Machine-learning estimates, not calculations

Fe occupying one Hf site as a nearest neighbour of As on the O sublattice in polar orthorhombic HfO2 was studied in surrogate HSE06 (remark: shallow levels aren't counted), where its thermodynamic charge transition level (+3/+2) from the valence band equals 1.96 eV.

The Au_Ge-F_i pair in diamond-cubic Ge (Fd-3m) was studied in ML-HSE06 (remark: shallow levels aren't counted), where its E(0/-1) − E_VBM equals 0.26 eV.

Within ML-estimated HSE06, Ge on B's site next to a vacancy of B in bulk hexagonal BN (remark: shallow levels aren't counted) is found to have a (0/-1) level measured from the valence band maximum of 3.07 eV.

Within ML-predicted HSE06, the Na_Si-Sn_Si pair in alpha-quartz SiO2 (remark: shallow levels aren't counted) is found to have a ε(-1/-2) − E_V of 3.73 eV.

N on O's site next to Na on Sc's site in C-type Sc2O3 was studied in ML-predicted HSE06 (remark: shallow levels aren't counted), where its ε(-2/-3) above the valence band maximum equals 3.16 eV.

Fe on the Zr site next to Si replacing a Zr atom in monoclinic ZrO2 was studied in ML-HSE06 (remark: shallow levels aren't counted), where its (-2/-3) level measured from the valence band maximum equals 5.08 eV.

Within surrogate HSE06, a complex of one C atom in an interstitial position and Sn occupying one Si site at nearest-neighbour separation in 4H-SiC (remark: shallow levels aren't counted) is found to have a transition level above valence band (0/-1) of 2.43 eV.

One Mn atom in an interstitial position and an interstitial Cl atom side by side in A-La2O3 was studied in ML-estimated HSE06 (remark: shallow levels aren't counted), where its position of the +2/+1 level above the VBM equals 2.45 eV.

The Sc_Ga substitutional defect in the first coordination shell of a single Fe atom replacing Ga in β-Ga2O3 was studied in estimated HSE06 (remark: shallow levels aren't counted), where its location of ε(0/-1) above the valence band edge equals 3.74 eV.

One Ba atom in place of a host Ga atom and B on the Ga sublattice on neighbouring sites in zinc-blende GaAs (F-43m) was studied in surrogate HSE06 (remark: shallow levels aren't counted), where its E(0/-1) − E_VBM equals 0.45 eV.

One Al atom in place of a host Ga atom immediately neighbouring P on the Ga sublattice in wurtzite GaN was studied in ML-estimated HSE06 (remark: shallow levels aren't counted), where its ε(+2/0) referenced to the valence band edge equals 2.95 eV.

Within ML-estimated HSE06, Al on the Hf sublattice directly beside substitutional As on the Hf site in zircon-type HfSiO4 (remark: shallow levels aren't counted) is found to have a ε(+2/+1) referenced to the valence band edge of 0.06 eV.